BaLa₅Te₈ [I4̄] by ML-r²SCAN+rVV10 → B0 52 GPa